a-SiO<sub>2</sub>/a-HfO<sub>2</sub> (oxide layer: 75% Y + 25% Po) by ML-DFT (r2SCAN) (remark: a learned potential made the glass; this method failed a lab check; the HfO2 is largely crystalline) => threshold shift -0.684 V